Rough figures, taken from calculations and perturbed at random

{"compound": "ZnO", "system": "defect pair of S on the O site and H at an interstitial site", "method": "approximate HSE", "binding energy (positive if they attract) (Fermi level at the conduction band's bottom) [eV]": 0.04}
{"compound": "GaAs", "system": "defect pair of N on the As site and N on the As site", "method": "approximate HSE", "binding energy (positive if they attract) (Fermi level at the valence band's top) [eV]": -0.42}